Estimated by a model fitted to DFT

{"formula": "monoclinic ZrO2", "case": "P on Zr's site next to Sr on Zr's site", "xc": "ML-predicted HSE06", "energy gain upon P_Zr(+1) + Sr_Zr(0) → P_Zr–Sr_Zr(+1) [eV]": 1.35}
{"formula": "polar orthorhombic HfO2", "case": "I_O-N_O pair", "xc": "ML-predicted HSE06", "remark": "shallow levels aren't counted", "ε(+6/+4) above the valence band maximum [eV]": 0.88}
{"formula": "3C-SiC", "case": "nearest-neighbor pair of substitutional Y on the Si sublattice and Au substituting for C", "xc": "ML-HSE06", "binding energy (Fermi level at the valence band's top) [eV]": 1.75}